{"formula": "Cu₂ZnTi₂Ta₂O₁₂", "sg": "Pnnn, No. 48", "case": "at a temperature of 300 K", "xc": "ML-r2SCAN+U", "percentage of κ_lat carried by phonon coherences": 22.2}
{"formula": "NaSiAsTe", "sg": "Pca21", "xc": "ML-r2SCAN shifted to the HSE06 gap", "refractive index n in the crystallographic c direction at λ = 589 nm": 3.17}
{"formula": "amorphous (SiO₂)₀.₇₉₆(TiO₂)₀.₁₅₇(P₂O₅)₀.₀₄₇", "xc": "ML-r2SCAN+rVV10", "remark": "a learned potential made the glass", "avg. CN of cations": 4.07}
{"formula": "GaSi₂AgS₅", "sg": "Cm, No. 8", "xc": "ML-r²SCAN", "vibrational free energy at 200 K [meV per atom]": 26.3}
{"formula": "SrMgNiGa", "sg": "Cmm2, No. 35", "xc": "ML-r²SCAN", "average interband contribution to Im(ε) in the 800–2500 nm range": 34.6}
{"formula": "SrMg₂TeO₆", "sg": "Pca2₁, No. 29", "xc": "ML-r2SCAN+U", "largest phonon frequency in the Brillouin zone [cm^-1]": 778}
{"formula": "zinc tin arsenide (ZnSnAs₂)", "sg": "Immm, No. 71", "case": "Cu interstitial defect", "xc": "ML-r2SCAN, against HSE06's band edges", "depth of the deepest CTL from the closest band edge [eV]": 0.091}
{"formula": "LiBaB₉O₁₅", "sg": "R3c, No. 161", "xc": "ML-r²SCAN", "in-plane (ab) electron effective mass [m₀]": 0.70}
{"formula": "CaAg₃Cu₃", "sg": "P2₁/m, No. 11", "xc": "ML-r²SCAN", "ωp,min [eV]": 4.77}
{"formula": "amorphous Si89B11 oxide", "xc": "ML-r2SCAN with HSE06's shift", "remark": "a learned potential made the glass; this method failed a lab check", "n(633 nm)": 1.463}
{"formula": "Zn₂PbO₄", "sg": "P4₁22, No. 91", "xc": "ML-r²SCAN", "κph,min [W/mK]": 1.08}
{"formula": "FrYS₄", "sg": "P4/nbm, No. 125", "xc": "ML-r2SCAN+rVV10", "mh* (ab plane) [m₀]": 0.36}
{"formula": "Ca₅Au₃/GaP (001) interface", "xc": "ML-r2SCAN with HSE06 band edges", "remark": "this method failed a lab check", "barrier height ΦBp [eV]": 1.40}
{"formula": "NpAsO", "sg": "P2₁/m, No. 11", "xc": "ML-r²SCAN", "Ranganathan–Ostoja-Starzewski anisotropy index": 0.81}
{"formula": "ordered Zr₀.₅Hf₀.₅Pd", "sg": "Pmmn, No. 59", "xc": "ML-r²SCAN", "imaginary part of the interband dielectric function at 3 eV": 10.5}
{"formula": "Ba₄Mg₃Al₅", "sg": "P4/mmm, No. 123", "xc": "ML-r2SCAN+rVV10", "stiffness coefficient c33 [GPa]": 48}